Estimates, from a fitted model

Columns: ML-estimated Debye temperature [K]; ML-estimated formation enthalpy [eV per atom]
La2Re3Si5, 347 -0.61
Ag2Mo3C, 340 0.13
ordered Si0.5Sn0.5Pd, 286 -0.54
BaIn3 (R-3m, no. 166), 188 -0.43
CsCo2P2, 301 -0.61
Cr0.1Ru0.9CoP, 405 -0.53
TlRbTe, 114 -0.70
Nb0.92Mo0.08B2 (P6/mmm, no. 191), 847 -0.72
Sc2Fe4Re2Te11, 183 -0.43
Eu2TlFeO6, 348 -2.4
Mn0.97Ru0.03Ge2, 392 -0.08
S2AgO, 184 -0.37
Zr5Pt0.6Bi2.4, 229 -0.64
CeAgPt, 179 -0.72
BiNaSeS, 223 -0.75
Ta3GaSe6, 219 -0.9
Cu2SiS, 338 -0.26
KNa6C4IO6, 315 -1.5
Zn3RhGe, 323 -0.33
Na2GaAs2 (P2_1/c, no. 14), 241 -0.49
CoN2, 712 0.24
ZrNiSi, 512 -0.9
Lu0.9Sm0.1CuS2, 268 -1.5
CaCrFeAs2 (I4/mmm, no. 139), 261 -0.61
In6Ge6OsO23, 464 -1.9
KNd(MoO4)2, 314 -2.5
Sc6NbBi2, 267 -0.52
Zr4Rh2S, 219 -1.0
ZrInGe (Pnma, no. 62), 316 -0.61
SrPtP3, 322 -0.9
LaSn3Ir, 234 -0.67
TiCoF6, 355 -3.1